{"formula": "Sr₃LaCu₂Ge₆", "sg": "R-3m", "xc": "ML-DFT (r2SCAN)", "electron spin polarisation at ε_F [%]": 4}
{"formula": "K₂Nb₃Zn₆Te₄As₅", "sg": "R-3m", "xc": "ML-r2SCAN+rVV10", "average speed of sound [km s⁻¹]": 2.35}
{"formula": "CdGeAsF", "sg": "Ibam", "xc": "ML-DFT (r2SCAN)", "phonon contribution to the Helmholtz free energy (T = 100 K) [meV/atom]": 22.4}
{"formula": "Mn", "sg": "Pm-3n", "xc": "ML-DFT (r2SCAN)", "electron spin polarisation at ε_F [%]": -1}
{"formula": "Mo₂In₉Zn", "sg": "P4/mmm", "xc": "ML-DFT (r2SCAN)", "Debye temperature (Θ_D) [K]": 232}
{"formula": "CaLaAlWO₆", "sg": "P1", "xc": "ML-r2SCAN+U and HSE06", "maximum longitudinal piezoelectric voltage coefficient [mV m/N]": 9}
{"formula": "P-3m1 MgI2(0001) on Pna21 MgSiN2(010)", "xc": "ML-r2SCAN+rVV10", "interface dipole [eV]": -0.31}
{"formula": "C₁₆H₁₅ClN₂O₂S", "sg": "P-1", "xc": "ML-r2SCAN + SOC", "linear-in-k valence-band spin-splitting parameter [eV Å]": 0.0000}
{"formula": "MoNi₄Ag₂", "sg": "R-3m", "xc": "ML-DFT (r2SCAN)", "smallest principal Drude plasma energy ħω_p [eV]": 3.19}
{"formula": "CaIrGa3", "sg": "I4mm", "xc": "ML-DFT (r2SCAN)", "bulk modulus [GPa]": 86}
{"formula": "NbCo₃Ga₂", "sg": "P4/mmm", "xc": "ML-DFT (r2SCAN)", "cohesive energy per atom with spin-orbit coupling (SOC) [eV atom⁻¹]": 4.48}
{"formula": "ScZrIn₆", "sg": "P4/mmm", "xc": "ML-DFT (r2SCAN)", "⟨ε_2^inter⟩ (800–2500 nm)": 34.7}
{"formula": "CaLa₂Se₂F₄", "sg": "I4/mmm", "xc": "ML-r2SCAN + SOC", "linear spin-splitting coefficient of the conduction band [eV Å]": 0.0000}
{"formula": "Cu₂IrSn", "sg": "P4/mmm", "xc": "ML-DFT (r2SCAN)", "reflectance dip wavelength [nm]": 508}
{"formula": "TlBa₂F₅(010) surface", "sg": "Cm", "xc": "ML-DFT (r2SCAN)", "mean in-plane tensile surface stress [N/m]": 0.27}
{"formula": "CeYNi4Sn2", "sg": "P-6m2", "xc": "ML-DFT (r2SCAN)", "longitudinal elastic wave velocity (v_l) [km s⁻¹]": 4.45}